ScTlGeXeBr8 in P2, No. 3 by ML-r2SCAN+rVV10 -> predicted least direct gap 2.41 eV
NbTcTe4 in Pmma, No. 51 by ML-HSE06+D3 -> predicted least direct gap 0.78 eV